Estimates, from a fitted model

Columns: ML-estimated high-frequency dielectric constant; ML-estimated formation enthalpy [eV/atom]
K2WS4 = 4.21 -1.05
Nd4YGaS9 = 6.7 -2.13
KInO2 = 3.53 -1.87
Rb3Ho3N4 = 5.1 -1.00
Ca0.962Al0.0882Ga0.0098Si0.94O2.989 = 2.69 -3.40
Nb2NiS9Pb3 = 11.0 -0.77
NaAs3 = 8.8 -0.19
AlCl2.64Br0.36 = 2.80 -1.79
SrPrGaS4 [I4/mmm] = 5.6 -1.90
BrC = 3.60 0.10
Co3P2S0.02O7.98 = 2.91 -2.05
nitrogen trifluoride (NF3) = 1.84 -0.56
LaSn3N5 = 7.1 -0.41
Ga2FeSn2S8 = 6.0 -0.69
Hg0.9Mn0.1S = 7.9 -0.32
MoWO6 = 5.4 -2.06
CdMo2S4 = 8.5 -0.81
Pb0.4Sn0.6Se = 27.3 -0.45
CuMnO3 = 7.8 -1.42
Cu2V2O6.98P0.02 = 4.28 -1.82
silver hydride (AgH) = 7.6 0.19
TbCuO3 = 7.6 -2.32
Ba6Y2Pb3S15 = 5.8 -1.71
Cs2Te2Fe12O22 = 4.95 -1.66
Ba2Zn2Fe12O22 = 4.93 -1.91
Hf0.91Y0.09O1.9 = 4.40 -3.88
FeLaS3 = 10.1 -1.56
manganese(III) chloride (MnCl3) = 4.16 -1.28
Ni2PdO4 = 5.8 -1.01
phosphorus pentachloride (PCl5) = 3.29 -0.75
Al0.23In0.0184Ga0.75C0.0016N [P6_3mc] = 4.84 -0.91
PrTaO4 = 4.56 -3.52